Crystal	Space group	Functional	Result
RbCaMoF₆	P2/c	ML-r2SCAN+U	valence-band hole effective mass 22.9 m₀
MgBeTe₂	I4̄2d	ML-HSE06 with spin-orbit coupling where it matters, averaged at 300 K, over all directions	average hole effective mass (HSE06) 0.56 m₀
NaNiF3	Cmcm	ML-r2SCAN+U	valence-band hole effective mass 9.1 m₀
K₃Rb₂NaCl₆	C2/m	ML-r2SCAN+rVV10	valence-band hole effective mass 5.4 m₀